Machine-learning estimates, not calculations

* tetragonal CoSn<sub>2</sub>(110)/cubic SrO(100) junction: ML-predicted r2SCAN+rVV10 (remark: this method failed a lab check: work of separation) work of separation 0.73 J/m²
* orthorhombic SrZnO<sub>2</sub>(101)/rhombohedral CuInO<sub>2</sub>(01-12) junction: ML-predicted r2SCAN+rVV10 work of separation 1.48 J/m²
* orthorhombic YSi(010)/chalcopyrite CuAlTe<sub>2</sub>(110) junction: ML-predicted r2SCAN+rVV10 (remark: this method failed a lab check: work of separation) work of separation 1.31 J/m²
* hexagonal AlB<sub>2</sub>(10-12)/orthorhombic OsAs<sub>2</sub>(101) junction: ML-predicted r2SCAN+rVV10 (remark: this method failed a lab check: work of separation) work of separation 2.49 J/m²
* Td-WTe<sub>2</sub>(001)/scheelite-type ZrGeO<sub>4</sub>(112) junction: ML-predicted r2SCAN+rVV10 (remark: this method failed a lab check: work of separation) work of separation 0.46 J/m²
* tetragonal Ti<sub>5</sub>Si<sub>4</sub>(101)/hexagonal AlB<sub>2</sub>(10-12) junction: ML-predicted r2SCAN+rVV10 work of separation 3.42 J/m²
* C15 YPt<sub>2</sub>(110)/tetragonal Y<sub>2</sub>BiO<sub>2</sub>(001) junction: ML-predicted r2SCAN+rVV10 work of separation 3 J/m²
* orthorhombic Ag<sub>5</sub>SbS<sub>4</sub>(010)/rhombohedral Bi<sub>2</sub>Te<sub>3</sub>(0001) junction: ML-predicted r2SCAN+rVV10 work of separation 0.25 J/m²
* Re(0001) on Ta2Si(112) (CuAl2 structure): ML-predicted r2SCAN+rVV10 (remark: this method has passed no lab check, and failed one on pairs that react) work of separation 4.73 J/m²
* Fm-3m PmPo(100) on Fm-3m LaTe(100): ML-predicted r2SCAN+rVV10 work of separation 1.33 J/m²
* Pm-3m HfRu(111) on P63/mmc Ti2GaC(0001): ML-predicted r2SCAN+rVV10 work of separation 4.62 J/m²
* mullite-type Bi<sub>2</sub>Al<sub>4</sub>O<sub>9</sub>(100)/cubic ErAuSn(110) junction: ML-predicted r2SCAN+rVV10 work of separation 1.33 J/m²
* A15 Nb<sub>3</sub>Te(111)/cubic CdF<sub>2</sub>(111) junction: ML-predicted r2SCAN+rVV10 (remark: this method failed a lab check: work of separation) work of separation 1.7 J/m²
* tetragonal TiAl<sub>3</sub>(001)/trigonal BaSb<sub>2</sub>O<sub>6</sub>(10-12) junction: ML-predicted r2SCAN+rVV10 (remark: this method failed a lab check: work of separation) work of separation 2.43 J/m²
* cubic HfC(100)/cubic SrHg(111) junction: ML-predicted r2SCAN+rVV10 work of separation 1.39 J/m²
* cubic Ti<sub>2</sub>C(100)/tetragonal Ba<sub>3</sub>TiS<sub>5</sub>(001) junction: ML-predicted r2SCAN+rVV10 (remark: this method failed a lab check: work of separation) work of separation 1.42 J/m²
* β-NaN<sub>3</sub>(01-12)/cubic InAs(110) junction: ML-predicted r2SCAN+rVV10 work of separation 0.27 J/m²
* tetragonal TaP(001)/cubic SrS(100) junction: ML-predicted r2SCAN+rVV10 (remark: this method failed a lab check: work of separation) work of separation 1.35 J/m²
* hcp Os(0001)/rhombohedral AgScO<sub>2</sub>(01-12) junction: ML-predicted r2SCAN+rVV10 (remark: this method failed a lab check: work of separation) work of separation 1.65 J/m²
* Ca(111) coating on TiSi<sub>2</sub>(010) (C54 structure): ML-predicted r2SCAN+rVV10 (remark: this method has passed no lab check, and failed one on pairs that react) work of separation 2.03 J/m²
* cubic TmAu(110)/rutile IrO<sub>2</sub>(110) junction: ML-predicted r2SCAN+rVV10 work of separation 4 J/m²
* monoclinic Al<sub>2</sub>O<sub>3</sub>(100)/cubic ScPdSb(100) junction: ML-predicted r2SCAN+rVV10 work of separation 0.47 J/m²
* Fd-3m Bi2Ru2O7(110) on P21/m Nb2Se3(10-1): ML-predicted r2SCAN+rVV10 work of separation 1.28 J/m²
* hexagonal PdTe(0001)/hexagonal Tc(0001) junction: ML-predicted r2SCAN+rVV10 work of separation 3.16 J/m²